Machine-learning estimates, not calculations

According to surrogate r²SCAN+rVV10, a film of tetragonal TiAl (001) on oP$_{10}$-CrB$_{4}$ (001) has a work of separation of 5.37 J/m².
At the surrogate r²SCAN+rVV10 level, P4/mmm MnPt(001) on R-3m CuCrO2(1-102) (remark: this method failed a lab check: work of separation) shows a work of separation of 1.85 J/m².
According to surrogate r²SCAN+rVV10, a film of MoSi2-type TaNi$_{2}$ (001) on tetragonal RbN$_{3}$ (101) (remark: this method failed a lab check: work of separation) has a work of separation of 0.67 J/m².
At the surrogate r²SCAN+rVV10 level, a film of ZrSi2-type HfGe$_{2}$ (010) on tetragonal PaAs$_{2}$ (001) shows a work of separation of 1.6 J/m².
According to surrogate r²SCAN+rVV10, a film of cubic ZrMo$_{2}$ (111) on cubic MgPd (100) has a work of separation of 4.13 J/m².
At the surrogate r²SCAN+rVV10 level, Hf (0001) on top of Y$_{2}$Si$_{2}$O$_{7}$ (110) (remark: this method failed a lab check: a work of adhesion's change between two substrates) shows a work of separation of 1.62 J/m².
According to surrogate r²SCAN+rVV10, a film of cubic CdF$_{2}$ (111) on trigonal SnSe$_{2}$ (0001) has a work of separation of 0.37 J/m².
At the surrogate r²SCAN+rVV10 level, a film of orthorhombic Pd$_{2}$B (101) on trigonal TiTe$_{2}$ (0001) shows a work of separation of 0.94 J/m².
At the surrogate r²SCAN+rVV10 level, a film of cubic LuPd (110) on orthorhombic Fe$_{3}$C (010) shows a work of separation of 3.03 J/m².
At the surrogate r²SCAN+rVV10 level, Mg (0001) on top of Sb$_{2}$O$_{3}$ (100) (remark: this method failed a lab check: a work of adhesion's change between two substrates) shows a work of separation of 0.34 J/m².
According to surrogate r²SCAN+rVV10, Im-3m Mo(110) on F-43m YNiBi(110) (remark: this method failed a lab check: work of separation) has a work of separation of 3.19 J/m².
According to surrogate r²SCAN+rVV10, a film of trigonal Ag$_{2}$F (10$\bar{1}$0) on hexagonal Co (0001) has a work of separation of 1.88 J/m².